Values estimated by a neural network for real and hypothetical materials (not simulated directly):

At the ML-r²SCAN+rVV10 level, the rhombohedral CuCrO2(1-102)/cubic MgSe(100) interface, fit 2 (remark: this method failed a lab check) shows an interfacial work of separation of 0.76 J/m2.